crystal	symmetry	functional	result
Ba2NdS3	C2/m, monoclinic	ML-r2SCAN+rVV10	absorption of a small sphere in water (400 to 700 nm) 2.89 μm²/μm³
OsPtSi	F-43m, cubic	ML-r²SCAN	cohesive energy 6.53 eV/atom
Sr3Al2N4	Pnna	ML-r²SCAN	electron mass (along c) 0.39 m_e
ScRu2Rh	P4/mmm, tetragonal	ML-r²SCAN	permittivity at 633 nm (ε1) -16.8
Cs2NaCo(CN)6	P21/c, monoclinic	ML-r2SCAN shifted to the HSE06 gap	direct absorption at 589 nm 0.0 per μm
Al4Cu3Ge	I4/mmm, tetragonal	ML-r²SCAN	absorption of a small sphere in water (700 to 1350 nm) 2.85 μm²/μm³
Cu6GaSi	P-6m2, hexagonal	ML-r²SCAN	elastic constant (C12) 123 GPa
Mn3AlIn4O14	P-4m2, tetragonal	ML-r2SCAN+U	vibrational free energy (600 K) -33 meV/atom